Formula & Symmetry & Case & Theory & Remark & Result \\
\hline
Ag2Au3Al intermetallic & R32 & - & ML-r2SCAN, from the Fermi surface & - & ⟨ħω_p⟩ 6.44 eV \\
MgCd3Ge2Se8 & C2 & F on Se's site & ML-HSE & further charges may be stable & ε(0/-) − Ev 1.26 eV \\
niobium osmium arsenide (NbOsAs) & F-43m & (100)-oriented surface & ML-r²SCAN & - & DFT-r2SCAN H2O adsorption energy -0.89 eV \\
Ca5Zn3 intermetallic & I4/mcm & (110)-oriented surface & an ML model of the study of adsorption in HSE06 (starting from r2SCAN+rVV10's structures) & - & carbon adsorption energy calculated with the HSE06 hybrid functional 2.61 eV \\